P21/m ZrSe3(001) on Pna21 ZnSiN2(100) by ML-r2SCAN+rVV10 with HSE06 band edges → valence offset (film less substrate) 0.74 eV
Ag2ZnSnS4 (110) grown on CdF2 (110) by ML-r2SCAN+rVV10 with HSE06 band edges → valence offset (film less substrate) 3.78 eV
rhombohedral Ga2O3 (0001) grown on ilmenite-type CaSnO3 (10-14), coincidence cell 2 by ML-r2SCAN+rVV10 with HSE06 band edges → valence offset (film less substrate) 0.17 eV
Pbam Pb3O4(100) on P4/nmm WO3(001) by ML-r2SCAN+rVV10 with HSE06 band edges → valence offset (film less substrate) 1.07 eV
Si2N2O (010) grown on cubic PbTiO3 (110) by ML-r2SCAN+rVV10 with HSE06 band edges → valence offset (film less substrate) 0.29 eV
ZnSnAs2 (100) grown on trigonal SiO2 (10-11), coincidence cell 3 by ML-r2SCAN+rVV10 with HSE06 band edges → valence offset (film less substrate) 4.03 eV
BaMg2Sb2 (10-11) grown on TaON (100) by ML-r2SCAN+rVV10 with HSE06 band edges → valence offset (film less substrate) 2.78 eV
SnSb2Te4 (0001) grown on MgPSe3 (0001) by ML-r2SCAN+rVV10 with HSE06 band edges → valence offset (film less substrate) 1.97 eV
KF (100) grown on InSe (0001) [P6_3/mmc] by ML-r2SCAN+rVV10 with HSE06 band edges → valence offset (film less substrate) -2.26 eV
P-3c1 Mg4Ta2O9(0001) on P63/mmc BN(0001) by ML-r2SCAN+rVV10 with HSE06 band edges → valence offset (film less substrate) 0.76 eV
Pm-3m KMgF3(100) on P-62m CaP(10-10) by ML-r2SCAN+rVV10 with HSE06 band edges → valence offset (film less substrate) -6.93 eV
Sr3GeO (100) grown on Ge (110), coincidence cell 2 by ML-r2SCAN+rVV10 with HSE06 band edges → valence offset (film less substrate) -0.08 eV
BaF2 (110) grown on SnSe (010) [Cmcm] by ML-r2SCAN+rVV10 with HSE06 band edges → valence offset (film less substrate) -4.79 eV
SrCO3 (001) grown on Si (100), coincidence cell 2 by ML-r2SCAN+rVV10 with HSE06 band edges → valence offset (film less substrate) -3.64 eV
InGaP2 (100) [zincblende (110)] grown on Dy2O3 (110) by ML-r2SCAN+rVV10 with HSE06 band edges (remark: 4f levels left out) → valence offset (film less substrate) 2.53 eV
PbI2 (0001) [4H polytype] grown on orthorhombic BaTiO3 (010), coincidence cell 3 by ML-r2SCAN+rVV10 with HSE06 band edges → valence offset (film less substrate) 0.44 eV